Properties predicted by machine learning for real and hypothetical materials (not first-principles results).

[ML-DFT (r2SCAN)] CaY5Co4 (P4/mmm): product of resistivity and electron mean free path along the most favourable axis = 22 ×10⁻¹⁶ Ω m²
[ML-r2SCAN+rVV10] AuSi2Se (R-3m): C_abs/V of a small sphere in water (400–700 nm) = 12 μm²/μm³